Properties predicted by machine learning for known or invented materials (not first-principles results).

## orthorhombic Ir₅Ni₂Ca in Immm, no. 71
ML-r2SCAN meta-GGA results
root-mean-square Fermi velocity: 3.48 ×10⁵ m/s